formula; symmetry; theory; remark; result
Cu₂SnBiPtO₉; Pm; ML-DFT (r2SCAN); -; predicted energy band gap 0.0 eV
junction between β-Al₀.₂₅In₀.₂₅Ga₁.₅O₃ and β-Al₁.₅In₀.₅O₃, strained to β-Al₁.₂₅Ga₀.₇₅O₃ (2̄01); -; an ML model of a dielectric-dependent hybrid + spin-orbit coupling; this method failed a lab check; ΔEc (β-Al₁.₅In₀.₅O₃ relative to β-Al₀.₂₅In₀.₂₅Ga₁.₅O₃) 0.9 eV